Rough figures, taken from calculations and perturbed at random

polar orthorhombic HfO2, nearest-neighbor pair of N substituting for O and C in place of one O atom; approximate HSE06 (remark: the host may rearrange around C_O(+4)); energy released by the reaction C_O(+4) + N_O(-1) → C_O–N_O(+3) 2.13 eV